A fitted model's guesses (not calculations)

When the In0.375Al0.625As0.1875P0.8125–MgS heterointerface on Ge(110) is calculated with ML-HSE06 with spin–orbit coupling (remark: this method failed a lab check), the valence band offset (In0.375Al0.625As0.1875P0.8125 relative to MgS) is 2.1 eV.
We ran ML-HSE06 with spin–orbit coupling on the In0.9375Al0.0625As0.875Sb0.125–In0.75Al0.25P0.3125Sb0.6875 heterointerface on GaSb(001) (remark: this method failed a lab check) and found that its valence band offset (In0.9375Al0.0625As0.875Sb0.125 relative to In0.75Al0.25P0.3125Sb0.6875) is -0.3 eV.
When In0.5625Al0.3125Ga0.125P/Hg0.6875Mg0.3125S on GaAs(001) is calculated with ML-HSE06 with spin–orbit coupling (remark: this method failed a lab check), the valence band offset (In0.5625Al0.3125Ga0.125P relative to Hg0.6875Mg0.3125S) is 0.3 eV.
We ran ML-HSE06 with spin–orbit coupling on In0.0625Al0.8125Ga0.125As0.3125Sb0.6875/In0.5Ga0.5As on InP(110) (remark: this method failed a lab check) and found that its valence band offset (In0.0625Al0.8125Ga0.125As0.3125Sb0.6875 relative to In0.5Ga0.5As) is 0.3 eV.
When the Hg0.6875Zn0.3125S0.6875Te0.3125–InAs0.75Sb0.25 heterointerface on InP(001) is calculated with ML-HSE06 with spin–orbit coupling (remark: this method failed a lab check), the valence band offset (Hg0.6875Zn0.3125S0.6875Te0.3125 relative to InAs0.75Sb0.25) is -0.6 eV.
We ran ML-HSE06 with spin–orbit coupling on the Cd0.1875Mg0.8125Te–InSb heterointerface on CdTe(001) (remark: this method failed a lab check) and found that its valence band offset (Cd0.1875Mg0.8125Te relative to InSb) is -1.3 eV.
When Hg0.6875Zn0.3125Se0.125Te0.875/Zn0.5Cd0.1875Mg0.3125Te on GaSb(001) is calculated with ML-HSE06 with spin–orbit coupling (remark: this method failed a lab check), the valence band offset (Hg0.6875Zn0.3125Se0.125Te0.875 relative to Zn0.5Cd0.1875Mg0.3125Te) is 0.5 eV.
We ran ML-HSE06 with spin–orbit coupling on Si/Hg0.25Mg0.75Se on GaAs(110) (remark: this method failed a lab check) and found that its valence band offset (Si relative to Hg0.25Mg0.75Se) is 0.9 eV.
We ran ML-HSE06 with spin–orbit coupling on the In0.5Al0.5P–In0.5Al0.125Ga0.375P heterointerface on GaAs(001) (remark: this method failed a lab check) and found that its valence band offset (In0.5Al0.5P relative to In0.5Al0.125Ga0.375P) is -0.2 eV.
We ran ML-HSE06 with spin–orbit coupling on Zn0.8125Mg0.1875Se/GaAs0.875Sb0.125 on Zn0.75Cd0.25Se(001) (remark: this method failed a lab check) and found that its valence band offset (Zn0.8125Mg0.1875Se relative to GaAs0.875Sb0.125) is -1.2 eV.
We ran ML-HSE06 with spin–orbit coupling on the In0.25Al0.5625Ga0.1875As–GaAs0.0625Sb0.9375 heterointerface on InP(001) (remark: this method failed a lab check) and found that its valence band offset (In0.25Al0.5625Ga0.1875As relative to GaAs0.0625Sb0.9375) is -1.0 eV.
We ran ML-HSE06 with spin–orbit coupling on the Hg0.375Zn0.625S–In0.4375Al0.3125Ga0.25P heterointerface on GaAs(001) (remark: this method failed a lab check) and found that its valence band offset (Hg0.375Zn0.625S relative to In0.4375Al0.3125Ga0.25P) is -0.4 eV.
When the Hg0.5625Zn0.4375Se–In0.4375Ga0.5625Sb heterointerface on GaSb(110) is calculated with ML-HSE06 with spin–orbit coupling (remark: this method failed a lab check), the valence band offset (Hg0.5625Zn0.4375Se relative to In0.4375Ga0.5625Sb) is -1.1 eV.
When the Zn0.6875Cd0.3125Se–Al0.0625Ga0.9375As0.75P0.25 heterointerface on GaAs(001) is calculated with ML-HSE06 with spin–orbit coupling (remark: this method failed a lab check), the valence band offset (Zn0.6875Cd0.3125Se relative to Al0.0625Ga0.9375As0.75P0.25) is -0.7 eV.
We ran ML-HSE06 with spin–orbit coupling on In0.5625Al0.4375P/In0.5Al0.25Ga0.25P on GaAs(110) (remark: this method failed a lab check) and found that its valence band offset (In0.5625Al0.4375P relative to In0.5Al0.25Ga0.25P) is -0.1 eV.
When the GaAs0.5Sb0.5–Zn0.4375Cd0.5625S0.5625Se0.0625Te0.375 heterointerface on GaSb(001) is calculated with ML-HSE06 with spin–orbit coupling (remark: this method failed a lab check), the valence band offset (GaAs0.5Sb0.5 relative to Zn0.4375Cd0.5625S0.5625Se0.0625Te0.375) is 0.9 eV.
We ran ML-HSE06 with spin–orbit coupling on the MgS–Si0.6875Ge0.3125 heterointerface on GaAs(110) (remark: this method failed a lab check) and found that its valence band offset (MgS relative to Si0.6875Ge0.3125) is -2.4 eV.
When Al0.375Ga0.625N/In0.25Al0.625Ga0.125N on GaN(0001) is calculated with ML-HSE06 with spin–orbit coupling (remark: this method failed a lab check), the valence band offset (Al0.375Ga0.625N relative to In0.25Al0.625Ga0.125N) is -0.1 eV.
We ran ML-HSE06 with spin–orbit coupling on the In0.75Ga0.25As–Al0.125Ga0.875Sb heterointerface on InAs(001) (remark: this method failed a lab check) and found that its valence band offset (In0.75Ga0.25As relative to Al0.125Ga0.875Sb) is -0.5 eV.
We ran ML-HSE06 with spin–orbit coupling on the Hg0.3125Zn0.6875Se–Al0.125Ga0.875As0.8125Sb0.1875 heterointerface on GaAs(001) (remark: this method failed a lab check) and found that its valence band offset (Hg0.3125Zn0.6875Se relative to Al0.125Ga0.875As0.8125Sb0.1875) is -0.7 eV.
When the Ge–Zn0.6875Cd0.3125S0.8125Se0.1875 heterointerface on CdS(001) is calculated with ML-HSE06 with spin–orbit coupling (remark: this method failed a lab check), the valence band offset (Ge relative to Zn0.6875Cd0.3125S0.8125Se0.1875) is 1.7 eV.
We ran ML-HSE06 with spin–orbit coupling on the AlSb–CdSe0.6875Te0.3125 heterointerface on Hg0.3125Cd0.6875Se(110) (remark: this method failed a lab check) and found that its valence band offset (AlSb relative to CdSe0.6875Te0.3125) is 0.8 eV.
We ran ML-HSE06 with spin–orbit coupling on the Al0.8125Ga0.1875As–GaAs heterointerface on GaP(001) (remark: this method failed a lab check) and found that its valence band offset (Al0.8125Ga0.1875As relative to GaAs) is -0.5 eV.
We ran ML-HSE06 with spin–orbit coupling on In0.1875Al0.0625Ga0.75As/Al0.125Ga0.875As on In0.25Ga0.75As(110) (remark: this method failed a lab check) and found that its valence band offset (In0.1875Al0.0625Ga0.75As relative to Al0.125Ga0.875As) is 0.0 eV.